Surrogate-model predictions

Pnma Sr2Ge(100) on I41/amd TaBO4(110) was studied in ML-predicted r2SCAN+rVV10, where its ideal work of separation equals 1 J m-2.
hexagonal MoN(10-10)/full-Heusler Co2FeAl(110) was studied in ML-predicted r2SCAN+rVV10, where its ideal work of separation equals 3.8 J m-2.
Within ML-predicted r2SCAN+rVV10, cubic Ir(100)/hexagonal Nb5N6(10-12) is found to have an ideal work of separation of 3.5 J m-2.
tetragonal CuAu(101)/monoclinic As2Se3(010) was studied in ML-predicted r2SCAN+rVV10 (remark: this method failed a lab check: work of separation), where its ideal work of separation equals 0.7 J m-2.
Within ML-predicted r2SCAN+rVV10, tetragonal BaNb4O6(001)/cubic perovskite RbGeI3(100) (remark: this method failed a lab check: work of separation) is found to have an ideal work of separation of 0.5 J m-2.
Within ML-predicted r2SCAN+rVV10, Pm-3m BaSnO3(110) on Pna21 BiInO3(100) is found to have an ideal work of separation of 2.6 J m-2.
hexagonal Mo2GaC(0001)/body-centered cubic Mo(110) was studied in ML-predicted r2SCAN+rVV10, where its ideal work of separation equals 5.6 J m-2.
Within ML-predicted r2SCAN+rVV10, α-Ti3AlC2(0001)/orthorhombic AlGaN2(110) [wurtzite (10-10)] (remark: this method failed a lab check: work of separation) is found to have an ideal work of separation of 3.9 J m-2.
face-centered cubic Th(100)/cubic YMg(100) was studied in ML-predicted r2SCAN+rVV10, where its ideal work of separation equals 1.8 J m-2.
TiSi2(021) (Cmcm)/CrB-type TaB(010) was studied in ML-predicted r2SCAN+rVV10, where its ideal work of separation equals 4.5 J m-2.
Within ML-predicted r2SCAN+rVV10, the Ti-terminated Ti2SC(0001)/Ti(0001) interface (remark: this method has passed no lab check, and failed one on pairs that react) is found to have an ideal work of separation of 4.2 J m-2.
hexagonal AuSn(0001)/orthorhombic CaAg(001) was studied in ML-predicted r2SCAN+rVV10, where its ideal work of separation equals 2.3 J m-2.
body-centered cubic Na(100)/hexagonal TaSi2(0001) was studied in ML-predicted r2SCAN+rVV10, where its ideal work of separation equals 1.1 J m-2.
Within ML-predicted r2SCAN+rVV10, I4/mmm ZrH2(101) on Fm-3m CeO2(111) (remark: this method failed a lab check: work of separation) is found to have an ideal work of separation of 1.7 J m-2.
Within ML-predicted r2SCAN+rVV10, B1 HoAs(100)/orthorhombic Y3Ge4(001) is found to have an ideal work of separation of 1.2 J m-2.
face-centered cubic Al(110)/cubic ZnGa2O4(100) was studied in ML-predicted r2SCAN+rVV10 (remark: this method failed a lab check: work of separation), where its ideal work of separation equals 2.4 J m-2.